Surrogate-model predictions

Crystal, Symmetry, System, Theory, Remark, Result
CoSi2, Fm-3m, "Zn migration by the vacancy mechanism, fluorite-type, on Si's site, paired with a vacancy of Si", estimated r2SCAN meta-GGA, -, migration barrier 1.79 eV
ZnO, -, complex of Fe in an interstitial position and substitutional Si on the Zn site, surrogate HSE06 hybrid DFT, -, binding energy of the complex (isolated defects minus complex) for EF at the CBM -0.15 eV
monoclinic ZrO2, P21/c, Al on Zr's site next to Se on O's site, ML-HSE06 hybrid DFT, -, binding energy of the complex (isolated defects minus complex) for (Al_{Zr}-Se_{O})′ formed from Al_{Zr}′ + Se_{O}^× 1.18 eV
m-HfO2, -, complex of substitutional Sc on the Hf site and substitutional Cu on the Hf site, estimated HSE06 hybrid DFT, -, binding energy of the complex (isolated defects minus complex) for (Cu_{Hf}-Sc_{Hf})′′′′ formed from Cu_{Hf}′′′ + Sc_{Hf}′ -0.44 eV
4H-SiC, P63mc, Fe on C's site next to Ga on Si's site, surrogate HSE06 hybrid DFT, shallow levels aren't counted, charge-state transition level (0/+1) referenced to the VBM 1.37 eV
zinc-blende ZnS, -, complex of a vacancy on the S sublattice and substitutional Sr on the Zn site, estimated HSE06 hybrid DFT, -, binding energy of the complex (isolated defects minus complex) for (Sr_{Zn}-V_{S})′ formed from Sr_{Zn}^× + V_{S}′ 1 eV
zinc-blende BAs, -, "Cr_{i} diffusion, charge state 0", surrogate r2SCAN meta-GGA, -, migration barrier 2.27 eV
bixbyite In2O3, Ia-3, interstitial Na next to interstitial O, ML-predicted HSE06 hybrid DFT, -, binding energy of the complex (isolated defects minus complex) for EF at midgap 0.28 eV
2H-MoS2, P63/mmc, N on S's site next to a vacancy of S, ML-estimated HSE06 hybrid DFT, shallow levels aren't counted, charge-state transition level (-1/0) referenced to the VBM 0.62 eV
Si, -, complex of vanadium in an interstitial position and O in an interstitial position, ML-estimated HSE06 hybrid DFT, -, binding energy of the complex (isolated defects minus complex) for (O_{i}-vanadium_{i})^• formed from O_{i}^× + vanadium_{i}^• 0.79 eV
rutile GeO2, #136, complex of substitutional Mo on the Ge site and substitutional Mg on the Ge site, ML-HSE06 hybrid DFT, -, binding energy of the complex (isolated defects minus complex) for neutral pair from neutral constituents 5.41 eV
α-quartz SiO2, P3221, Mg on Si's site next to P on O's site, ML-estimated HSE06 hybrid DFT, shallow levels aren't counted, charge-state transition level (-1/0) referenced to the VBM 4.3 eV
rock-salt ZrN, -, vacancy-assisted diffusion of substitutional vanadium on N sites, surrogate r2SCAN meta-GGA, -, migration barrier 3.8 eV
hexagonal La2O3, -, complex of substitutional Cl on the O site and substitutional Be on the La site, ML-HSE06 hybrid DFT, shallow levels aren't counted, charge-state transition level (+2/+4) referenced to the VBM 0.65 eV
ZrSiO4, #141, complex of F in an interstitial position and Cr in an interstitial position, ML-predicted HSE06 hybrid DFT, -, binding energy of the complex (isolated defects minus complex) for neutral pair from neutral constituents 3.98 eV
MgO, Fm-3m, As on O's site next to interstitial N, ML-HSE06 hybrid DFT, -, binding energy of the complex (isolated defects minus complex) for (As_{O}-N_{i})^• formed from As_{O}^× + N_{i}^• 1.9 eV
fluorite-type CaF2, -, "Cr_{i} diffusion, charge state 0", estimated HSE06 hybrid DFT, -, migration barrier 1.14 eV
rutile TiO2, -, complex of substitutional Si on the O site and substitutional Mg on the Ti site, ML-estimated HSE06 hybrid DFT, shallow levels aren't counted, charge-state transition level (-2/0) referenced to the VBM 2.72 eV
AlN, -, complex of substitutional Y on the Al site and substitutional P on the N site, ML-estimated HSE06 hybrid DFT, shallow levels aren't counted, charge-state transition level (+2/+3) referenced to the VBM 0.5 eV
Y3Al5O12, Ia-3d, "Br migration by the interstitial mechanism, garnet, charge -1", ML-estimated HSE06 hybrid DFT, -, migration barrier 1.02 eV
YOF, R-3m, "N migration by the interstitial mechanism, rhombohedral, charge +3", surrogate r2SCAN meta-GGA, -, migration barrier 1.07 eV
sapphire (Al2O3), -, complex of K in an interstitial position and substitutional Te on the O site, estimated HSE06 hybrid DFT, shallow levels aren't counted, charge-state transition level (-1/+1) referenced to the VBM 7.47 eV
Ge, -, complex of Cl in an interstitial position and a substitutional Ga atom, ML-predicted HSE06 hybrid DFT, -, binding energy of the complex (isolated defects minus complex) for EF at the CBM 0.57 eV
ZrHfO4, #7, "complex of substitutional Na on the Zr site and substitutional Be on the Hf site, ordered alloy", estimated HSE06 hybrid DFT, -, binding energy of the complex (isolated defects minus complex) for (Be_{Hf}-Na_{Zr})′′′ formed from Be_{Hf}′′ + Na_{Zr}′ 0.92 eV